Estimates from a network trained on simulations (not first-principles results):

| crystal | space group | system | method | remark | result |
|---|---|---|---|---|---|
| Pb(111) on WSi2(110) (molybdenum disilicide structure) | - | - | ML-r2SCAN+rVV10 | this method failed a lab check | work of separation 1.51 J/m² |
| Sc2Al4C2S5 | Fddd, no. 70 | - | ML-HSE | - | predicted band gap Eg 1.42 eV |
| NaNO3 | R-3c | - | ML-HSE | - | predicted band gap Eg 5.22 eV |
| GaAs0.6875Sb0.3125/In0.125Al0.25Ga0.625As grown on InP(001) | - | - | ML-HSE06 with spin–orbit coupling | this method failed a lab check | conduction band lineup (In0.125Al0.25Ga0.625As measured from GaAs0.6875Sb0.3125) 0.07 eV |
| CsSr2Cr2F11 | I4/mmm, no. 139 | - | ML-r2SCAN+U | - | mh* 34 m₀ |
| MnAl3Ge | Pmm2 | (001) surface | ML-r²SCAN | - | surface energy γ 1.07 J/m² |
| DyZr3N2(111) surface | Amm2, no. 38 | - | an ML model of the study of adsorption in HSE06+D4 (starting from r2SCAN's structures) | - | S* adsorption energy ΔE_ads (hybrid DFT, HSE06+D4) -3.88 eV |
| VGa4Bi2O7 | Imm2 | - | ML-r2SCAN+rVV10 | - | shear modulus μ 33.7 GPa |